# A fitted model's guesses for real and hypothetical materials (not first-principles results)

With ML-r²SCAN with HSE06 band edges, we obtain for a N-on-Nb antisite defect (N_Nb) in Mg2NbN3 [Imm2, No. 44] (remark: further charges may be stable) an E(0/-) - E_VBM of 1.65 eV.